Estimated by a model fitted to DFT

ML-predicted HSE06 run on monoclinic HfO2, Cd on Hf's site next to Ta on Hf's site (remark: shallow levels aren't counted) finished: thermodynamic 0/-1 level above the valence band = 0.93 eV